* a-Mg41Ta19Zr40: ML-DFT (r2SCAN) (remark: a learned potential made the glass) mean coordination 12
* melt-quenched amorphous Ge18Nb15S29Se38: ML-r²SCAN+rVV10 (remark: a learned potential made the glass) mean coordination 3
* amorphous Co61B20Ta15Cr4: ML-DFT (r2SCAN) (remark: a learned potential made the glass) mean coordination 12
* melt-quenched amorphous Sb0.3Te0.7: ML-r²SCAN+rVV10 (remark: a learned potential made the glass) mean coordination 3
* amorphous In88C12 at 2.411 g/cm³: ML-r²SCAN+rVV10 (remark: a learned potential made the glass; the potential biases the coordination) mean coordination 4
* melt-quenched amorphous Ge47S11Sb26Se16: ML-r²SCAN+rVV10 (remark: a learned potential made the glass) mean coordination 3
* amorphous Ge24Se68S8: ML-r²SCAN+rVV10 (remark: a learned potential made the glass) mean coordination 2
* melt-quenched amorphous As4Mg8Se88: ML-r²SCAN+rVV10 (remark: a learned potential made the glass) mean coordination 2
* melt-quenched amorphous Sb22Se61Te17: ML-r²SCAN+rVV10 (remark: a learned potential made the glass) mean coordination 2
* melt-quenched amorphous Ag15S58Te27: ML-r²SCAN+rVV10 (remark: a learned potential made the glass) mean coordination 3
* melt-quenched amorphous In11Sb5Te84: ML-r²SCAN+rVV10 (remark: a learned potential made the glass) mean coordination 3
* melt-quenched amorphous Ge39S40Se15Si6: ML-r²SCAN+rVV10 (remark: a learned potential made the glass) mean coordination 3
* melt-quenched amorphous As9Si26Te65: ML-r²SCAN+rVV10 (remark: a learned potential made the glass) mean coordination 3
* melt-quenched amorphous Se14Te71Zr15: ML-r²SCAN+rVV10 (remark: a learned potential made the glass) mean coordination 3
* melt-quenched amorphous Ge8S49Sb37Te6: ML-r²SCAN+rVV10 (remark: a learned potential made the glass) mean coordination 3
* amorphous In4Se73S23: ML-r²SCAN+rVV10 (remark: a learned potential made the glass) mean coordination 2
* amorphous Ge37Ga63: ML-r²SCAN+rVV10 (remark: a learned potential made the glass) mean coordination 6
* amorphous Ge39Sb11Sn4Te46: ML-r²SCAN+rVV10 (remark: a learned potential made the glass) mean coordination 3
* a-As22In63Sb15: ML-r²SCAN+rVV10 (remark: a learned potential made the glass) mean coordination 5
* a-Al5B20Fe64Nb11: ML-DFT (r2SCAN) (remark: a learned potential made the glass) mean coordination 12
* melt-quenched amorphous Fe88N5Si7: ML-DFT (r2SCAN) (remark: a learned potential made the glass) mean coordination 12
* a-B19Ca9Nb69Ti3: ML-DFT (r2SCAN) (remark: a learned potential made the glass) mean coordination 12
* amorphous As25Te40Se19S16: ML-r²SCAN+rVV10 (remark: a learned potential made the glass) mean coordination 2
* a-Mn71Nb14Si15: ML-DFT (r2SCAN) (remark: a learned potential made the glass) mean coordination 12
* amorphous Co81Si19: ML-DFT (r2SCAN) (remark: a learned potential made the glass) mean coordination 12
* amorphous Hf88Nb8B4: ML-DFT (r2SCAN) (remark: a learned potential made the glass) mean coordination 12
* a-Fe69Ga5Si26: ML-DFT (r2SCAN) (remark: a learned potential made the glass) mean coordination 12
* melt-quenched amorphous B44Mo7Sn49: ML-DFT (r2SCAN) (remark: a learned potential made the glass) mean coordination 7
* amorphous As23Hf16Sn53Se8: ML-r²SCAN+rVV10 (remark: a learned potential made the glass) mean coordination 5
* melt-quenched amorphous Ge21S66Te13: ML-r²SCAN+rVV10 (remark: a learned potential made the glass) mean coordination 2
* a-Cu6P27Zr67: ML-DFT (r2SCAN) (remark: a learned potential made the glass) mean coordination 12
* a-Al47Co43Si10: ML-DFT (r2SCAN) (remark: a learned potential made the glass) mean coordination 12